Task: estimate the ML-r2SCAN+rVV10 result for the Mo3Ge(111) [Pm-3n]/RbErO2(0001) [R-3m] interface (remark: this method failed a lab check).
Answer: work of separation W_sep 0.43 J/m²

Task: estimate the ML-r2SCAN+rVV10 result for Cmcm SnSe(010) on Pm-3m CsHgF3(110) (remark: this method failed a lab check).
Answer: work of separation W_sep 0.76 J/m²

Q: What does ML-r2SCAN+rVV10 give for the SrAs(10-10) [P-62m]/NaBr(100) [Fm-3m] interface (remark: this method failed a lab check)?
A: The work of separation W_sep is 0.58 J/m².

Q: What does ML-r2SCAN+rVV10 give for the Sr2NI(0001) [R-3m]/Ga2O3(01-12) [R-3c] interface (remark: this method failed a lab check)?
A: The work of separation W_sep is 0.25 J/m².

Q: What does ML-r2SCAN+rVV10 give for the MgSiN2(010) [Pna21]/WC(10-10) [P-6m2] interface (remark: this method failed a lab check)?
A: The work of separation W_sep is 2.34 J/m².

Q: What does ML-r2SCAN+rVV10 give for P63mc MgTe(11-20) on R-3c LaAlO3(01-12), fit 3 (remark: this method failed a lab check)?
A: The work of separation W_sep is 1.28 J/m².

Task: estimate the ML-r2SCAN+rVV10 result for P42/nmc HgI2(001) on Im-3m Nb(110) (remark: this method failed a lab check).
Answer: work of separation W_sep 2.09 J/m²

Q: What does ML-r2SCAN+rVV10 give for the RuO2(110) [P42/mnm]/ZrO2(110) [Fm-3m] interface (remark: this method failed a lab check)?
A: The work of separation W_sep is 1.69 J/m².

Task: estimate the ML-r2SCAN+rVV10 result for the RbF(100) [Fm-3m]/WB2(0001) [P63/mmc] interface (remark: this method failed a lab check).
Answer: work of separation W_sep 0.82 J/m²

Task: estimate the ML-r2SCAN+rVV10 result for the ScB2(10-11) [P6/mmm]/SrO(100) [Fm-3m] interface (remark: this method failed a lab check).
Answer: work of separation W_sep 0.96 J/m²

Q: What does ML-r2SCAN+rVV10 give for the ScAlN2(100) [Pmc21] [wurtzite (11-20)]/YP(100) [Fm-3m] interface (remark: this method failed a lab check)?
A: The work of separation W_sep is 1.24 J/m².

Q: What does ML-r2SCAN+rVV10 give for the InGaSb2(100) [P-4m2] [zincblende (110)]/W(110) [Pm-3n] interface (remark: this method failed a lab check)?
A: The work of separation W_sep is 2.92 J/m².